Estimated by a model fitted to DFT

formula	theory	remark	work per unit area to separate the interface into two free surfaces [J m-2]
P6_3/mmc Ru(10-10)/R-3m RbPrSe2(0001) interface	estimated r²SCAN+rVV10	this method failed a lab check: work of separation	0.62
P6_3/mmc InSe(0001)/R-3m RbSmS2(0001) interface	estimated r²SCAN+rVV10	-	0.22
Pnnm CrB4(101) on P4/mmm NbIr(100)	estimated r²SCAN+rVV10	-	4.14
Fm-3m PmPo(100) on Pmmn CuTe(001)	estimated r²SCAN+rVV10	-	0.8
C2/m TaSb2(001)/I4/mcm AgAuF4(112) interface	estimated r²SCAN+rVV10	this method failed a lab check: work of separation	4.04
Pm-3m TmIn3(110)/Cmcm TiSi2(001) interface	estimated r²SCAN+rVV10	-	1.86
P6_3/mmc MnSb(10-10)/P2_1/m HfTe3(001) interface	estimated r²SCAN+rVV10	-	0.67
Fm-3m VN(100) on P4/mmm CoPt(001)	estimated r²SCAN+rVV10	-	3.62
Pm-3m VTc(110)/P4_2/ncm AuBr(001) interface	estimated r²SCAN+rVV10	this method failed a lab check: work of separation	1.68
I4/mcm TiSb2(112)/Fm-3m Ni(111) interface	estimated r²SCAN+rVV10	-	2.86
P4/mbm Mo3B2(100)/P6_3/mmc Hf(0001) interface	estimated r²SCAN+rVV10	-	4.89
Pm-3m BaNbO3(110)/Fm-3m ZrN(100) interface	estimated r²SCAN+rVV10	-	1.29
P3121 Se(10-10) on Fm-3m KH(110)	estimated r²SCAN+rVV10	-	0.77
P63/mmc WB2(0001) on Fm-3m Cu(110)	estimated r²SCAN+rVV10	-	4.14
P63/mmc Zn(10-10) on Fm-3m Cu(111)	estimated r²SCAN+rVV10	-	2.39
Pnnm CuSe2(101)/P6/mmm NbAu2(11-20) interface	estimated r²SCAN+rVV10	-	2.1
Cmcm YSi(111) on Imma Ca3GeO(121)	estimated r²SCAN+rVV10	this method failed a lab check: work of separation	1.15
I4/mmm TiAl3(112)/P-43m Cu3VS4(110) interface	estimated r²SCAN+rVV10	this method failed a lab check: work of separation	1.39
F-43m BeTe(110) on P21/m In6S7(100)	estimated r²SCAN+rVV10	-	0.73
P-3m1 HfTe2(0001)/P2_1/c Bi2O3(010) interface	estimated r²SCAN+rVV10	this method failed a lab check: work of separation	0.23
Pm-3m ScRh3(110)/P4/mmm NbIr(100) interface	estimated r²SCAN+rVV10	-	6.4
Fm-3m PaN(111)/Imma BaAg2(011) interface	estimated r²SCAN+rVV10	-	1.7
P6_3/mcm Zr5Al3C(10-10)/Fm-3m PbF2(110) interface	estimated r²SCAN+rVV10	this method failed a lab check: work of separation	1.55
I4/mmm La2BiO2(101)/P-4m2 InGaAs2(100) [zincblende (110)] interface	estimated r²SCAN+rVV10	this method failed a lab check: work of separation	0.81